{"formula": "PtSn₂/InGaAs₂(001) Schottky junction", "xc": "ML-r2SCAN", "interface energy [J/m²]": 0.77}
{"formula": "ScIn₃/Ge(110) Schottky junction", "xc": "ML-r2SCAN", "interface energy [J/m²]": 0.47}